Estimated by a model fitted to DFT

α-quartz SiO₂ (space group P3₂21, no. 154), Ca–Mg defect pair (CaSi–MgSi) / ML-HSE / E_bind ((Ca(Si)–Mg(Si))⁴⁻ formed from Ca(Si)²⁻ + Mg(Si)²⁻, energy released on pairing): -2.49 eV
ferroelectric orthorhombic HfO₂, S–Co defect pair (S(O)–Coᵢ) / surrogate HSE / E_bind ((S(O)–Coᵢ)⁰ formed from S(O)⁰ + Coᵢ⁰, energy released on pairing): 0.45 eV
diamond cubic Si (space group Fd3̄m, no. 227), As–Mn defect pair (As(Si)–Mnᵢ) / surrogate HSE / E_bind ((As(Si)–Mnᵢ)⁺ formed from As(Si)⁺ + Mnᵢ⁰, energy released on pairing): 0.08 eV
4H-SiC (space group P6₃mc, no. 186), Be–K defect pair (Be(Si)–Kᵢ) / surrogate HSE / E_bind ((Be(Si)–Kᵢ)⁻ formed from Be(Si)²⁻ + Kᵢ⁺, energy released on pairing): 1.7 eV